Compound  Functional  Result
P42/nmc HgI2(001) on I41/amd Mg2NF(001)  ML-r2SCAN+rVV10 with HSE06 band edges  E_v(HgI2) - E_v(Mg2NF) -0.9 eV
strontium oxide (100)/Ba3In2O6 (001) interface  ML-r2SCAN+rVV10 with HSE06 band edges  E_v(SrO) - E_v(Ba3In2O6) 0.1 eV
C2/m BaBiO3(001) on C2/c BiVO4(010)  ML-r2SCAN+rVV10 with HSE06 band edges  E_v(BaBiO3) - E_v(BiVO4) 1.9 eV
iron diphosphide (101)/phosphorus (010) interface  ML-r2SCAN+rVV10 with HSE06 band edges  E_v(FeP2) - E_v(P) -0.8 eV